## KZnF3(100)/LiF(100) junction
ML-r2SCAN+rVV10 results
remark: this method failed a lab check
work of separation: 0.86 J/m²

## NaCl(110)/BeO(11-20) junction
ML-r2SCAN+rVV10 results
remark: this method failed a lab check
work of separation: 0.36 J/m²

## AlGaN2(110) [wurtzite (10-10)]/LaGaO3(100) junction
ML-r2SCAN+rVV10 results
remark: this method failed a lab check
work of separation: 2.48 J/m²

## InGaO3(0001)/AlTaO4(010) junction
ML-r2SCAN+rVV10 results
remark: this method failed a lab check
work of separation: 1.45 J/m²

## Ti2InN(0001)/Ca2V2O7(101) junction
ML-r2SCAN+rVV10 results
remark: this method failed a lab check
work of separation: 2.96 J/m²

## Bi2O2Te(103)/ScF3(110) junction
ML-r2SCAN+rVV10 results
remark: this method failed a lab check
work of separation: 0.77 J/m²

## AgInSe2(101)/Ga2Se3(010) junction
ML-r2SCAN+rVV10 results
remark: this method failed a lab check
work of separation: 0.62 J/m²

## cubic La(111)/HgCdTe2(001) [zincblende (100)] junction
ML-r2SCAN+rVV10 results
remark: this method failed a lab check
work of separation: 1.99 J/m²

## LiH(100)/KCl(110) junction, lattice match 2
ML-r2SCAN+rVV10 results
remark: this method failed a lab check
work of separation: 0.23 J/m²

## Pt5Se4(001)/Ge(110) junction
ML-r2SCAN+rVV10 results
remark: this method failed a lab check
work of separation: 1.39 J/m²

## P-4m2 AlInP2(100) [zincblende (110)] on Fm-3m YN(100)
ML-r2SCAN+rVV10 results
remark: this method failed a lab check
work of separation: 0.96 J/m²

## SiO2(100) [P41212]/Sm2O2Se(01-11) junction
ML-r2SCAN+rVV10 results
remark: this method failed a lab check
work of separation: 2.13 J/m²

## Pb(110)/Te2O5(100) junction
ML-r2SCAN+rVV10 results
remark: this method failed a lab check
work of separation: 1.61 J/m²

## Cu2HgSiS4(010)/Bi2Ru2O7(111) junction
ML-r2SCAN+rVV10 results
remark: this method failed a lab check
work of separation: 0.79 J/m²

## ThGe(100)/SnO2(100) junction
ML-r2SCAN+rVV10 results
remark: this method failed a lab check
work of separation: 2.00 J/m²

## Cmcm CrB(111) on Fm-3m Mg2Ge(110)
ML-r2SCAN+rVV10 results
remark: this method failed a lab check
work of separation: 2.09 J/m²

## Pmmn Ag3Sn(100) on F-43m InSb(111)A
ML-r2SCAN+rVV10 results
remark: this method failed a lab check
work of separation: 0.99 J/m²

## bcc W(110)/monoclinic MoO2(010) junction
ML-r2SCAN+rVV10 results
remark: this method failed a lab check
work of separation: 3.41 J/m²

## P-4m2 AlGaAs2(100) [zincblende (110)] on Cc Cu2SnS3(010)
ML-r2SCAN+rVV10 results
remark: this method failed a lab check
work of separation: 1.76 J/m²

## BeO(10-10)/LaInO3(100) junction
ML-r2SCAN+rVV10 results
remark: this method failed a lab check
work of separation: 1.57 J/m²

## GaGeTe(0001)/TbMg(100) junction
ML-r2SCAN+rVV10 results
remark: this method failed a lab check
work of separation: 2.02 J/m²

## Pt(111)/La2BiO2(103) junction, lattice match 3
ML-r2SCAN+rVV10 results
remark: this method failed a lab check
work of separation: 2.17 J/m²

## NbGe2(10-10)/BAs(111)B junction
ML-r2SCAN+rVV10 results
remark: this method failed a lab check
work of separation: 2.33 J/m²

## Te(10-10)/WSe2(0001) junction, lattice match 2
ML-r2SCAN+rVV10 results
remark: this method failed a lab check
work of separation: 0.26 J/m²

## P4/mmm TiAl(101) on C2/c ZnSiO3(100)
ML-r2SCAN+rVV10 results
remark: this method failed a lab check
work of separation: 1.94 J/m²

## Cr3C2(001)/HfO2(011) [Pbca] junction
ML-r2SCAN+rVV10 results
remark: this method failed a lab check
work of separation: 2.12 J/m²

## ThS2(001)/BaO(100) junction
ML-r2SCAN+rVV10 results
remark: this method failed a lab check
work of separation: 1.03 J/m²

## cubic ZnS(110)/SrSiO3(100) junction, lattice match 3
ML-r2SCAN+rVV10 results
remark: this method failed a lab check
work of separation: 0.68 J/m²

## I4/mmm TaNi2(112) on I-42d CuAlSe2(110)
ML-r2SCAN+rVV10 results
remark: this method failed a lab check
work of separation: 2.37 J/m²

## CeO2(110)/monoclinic ZrO2(110) junction, lattice match 2
ML-r2SCAN+rVV10 results
remark: this method failed a lab check
work of separation: 2.51 J/m²

## CaS(100)/RbBr(110) junction
ML-r2SCAN+rVV10 results
remark: this method failed a lab check
work of separation: 0.32 J/m²

## Ir3Si(001)/CdSnP2(110) junction
ML-r2SCAN+rVV10 results
remark: this method failed a lab check
work of separation: 3.28 J/m²